Machine-learning estimates, not calculations

P-3m1 Li2CeP2(0001) on R-3m Bi2Te2S(0001)
functional: surrogate r2SCAN+rVV10
W<sub>sep</sub>: 0.41 J/m2

I4/mmm KrF2(112) on P21/c As2S3(010)
functional: surrogate r2SCAN+rVV10
W<sub>sep</sub>: 0.25 J/m2

I4/mcm CuAl2(211) on Im-3m Li(110)
functional: surrogate r2SCAN+rVV10
W<sub>sep</sub>: 1.84 J/m2

Fm-3m LaBi(100) on P4/nmm PrOCl(001)
functional: surrogate r2SCAN+rVV10
remark: this method failed a lab check: work of separation
W<sub>sep</sub>: 0.32 J/m2